Surrogate-model predictions

Q: What does estimated r²SCAN+rVV10 give for hexagonal YCu5(0001) grown on tetragonal CoGa3(001)?
A: The work of separation is 2.9 J/m².